Estimates for ideal, clean interfaces

estimated r²SCAN+rVV10 predicts that TaN(10-10) (P-6m2) on a cubic RbCl(100) substrate (remark: this method failed a lab check: work of separation) has a work of separation W_sep of 0.26 J m-2. estimated r²SCAN+rVV10 gives hexagonal Ru(10-11) on an orthorhombic CoB(001) substrate a work of separation W_sep of 5.12 J m-2. estimated r²SCAN+rVV10 predicts that hexagonal BaNiO3(10-10) on an orthorhombic MgTi2O5(001) substrate has a work of separation W_sep of 0.91 J m-2. estimated r²SCAN+rVV10 gives hexagonal YSi2(11-20) on a hexagonal Hf5Si3(0001) substrate a work of separation W_sep of 2.95 J m-2. estimated r²SCAN+rVV10 gives Sn(100) on MgB2(10−11) (aluminium diboride structure) (remark: this method has passed no lab check, and failed one on pairs that react) a work of separation W_sep of 1.59 J m-2. estimated r²SCAN+rVV10 predicts that Ag(111) deposited on lithiophosphate-structured Li3PO4(010) (remark: this method failed a lab check: a work of adhesion's change between two substrates) has a work of separation W_sep of 0.53 J m-2. estimated r²SCAN+rVV10 gives trigonal ZrS2(0001) on a cubic RbHgF3(100) substrate a work of separation W_sep of 0.41 J m-2. estimated r²SCAN+rVV10 gives P21/m Ta2Se3(10-1) on P21/c HfO2(10-1) (remark: this method failed a lab check: work of separation) a work of separation W_sep of 0.64 J m-2. estimated r²SCAN+rVV10 gives orthorhombic BaZnOS(110) on a cubic MgSe2(110) substrate a work of separation W_sep of 1.45 J m-2. estimated r²SCAN+rVV10 predicts that Fm-3m GdSb(100) on Fm-3m Fe3Al(110) has a work of separation W_sep of 2.23 J m-2. estimated r²SCAN+rVV10 predicts that Pm-3m YZn(111) on Fm-3m VN(100) has a work of separation W_sep of 2.05 J m-2. estimated r²SCAN+rVV10 predicts that orthorhombic V6Si5(011) on an orthorhombic Au2O3(110) substrate (remark: this method failed a lab check: work of separation) has a work of separation W_sep of 5.78 J m-2.